Estimates, from a fitted model

# ML-estimated formation enthalpy [eV/atom]; ML-estimated α_L [10⁻⁶/K]; ML-estimated thermal conductivity κ [W/m·K]; ML-estimated mean atomic volume [Å³/atom]; ML-estimated Debye θ [K]
SnW 0.15 7.6 14.2 19.20 302
Al2Fe3O12Ti3 -2.79 6.1 3.09 10.32 613
Br6K4Ni -1.61 34.2 0.72 31.9 156
Cu3In -0.06 18.6 116 13.94 267
Ru3Ta5 -0.33 6.5 16.6 16.20 328
Co2InTi -0.35 11.4 27.7 13.90 391
K3Ge13 -0.11 16.3 13.1 24.1 276
RbHgCl3 -1.41 28.1 0.84 30.0 162
GaTi -0.48 11.4 29.7 15.97 452